formula	space group	case	theory	remark	result
Al1 Ba3 Cu1 Fe2 In2 Se9	P4/nmm, #129	-	ML-r²SCAN+rVV10	-	distance to the next valence band 0.003 eV
Ag1 Al1 S2 Se6	R3, #146	-	ML-r²SCAN+rVV10 and r²SCAN	-	strongest infrared line 317 cm-1
Ir2 Pt3 Rh1 Zr3	P-62m, #189	-	ML-r²SCAN	-	bulk over shear modulus 2.68
In3 Rh3 Sn4	Im-3m, #229	-	ML-r²SCAN+rVV10	-	states at Fermi level 0.349 per eV per atom
Fe13 Ga3	Amm2, #38	-	ML-r²SCAN	-	log moment slope with log volume 0.62
F1 Na1 O4 Sr4	I4/m, #87	-	ML-r²SCAN shifted to the HSE06 gap	-	refractive index at 589 nm 1.77
FeCu3Ge	Cmcm	-	ML-r²SCAN	-	spin polarisation at Fermi level -12 %
Cd7 Mg1 O8	P3m1, #156	Li dopant on a Mg site, at the allowed chemical potentials that minimize its formation energy	ML-r²SCAN with HSE06 band edges	further charges may be stable	formation energy with Fermi level at valence band top (charge +1) 1.60 eV
CaTe8Mo6Au2	R-3	-	ML-r²SCAN+rVV10	-	volume 25.0 Å³/atom
Ag1 Bi3 Ni2	P4/mmm, #123	-	ML-r²SCAN	-	lowest plasmon 14.2 eV
O2 Sb3 Sr6	I4/mmm, #139	-	ML-r²SCAN+rVV10	-	width of hyperbolic range 0.001 eV
Hf4 Os3 Zn1	R-3m, #166	-	ML-r²SCAN	-	interband ε2 (1.5 eV) 29.2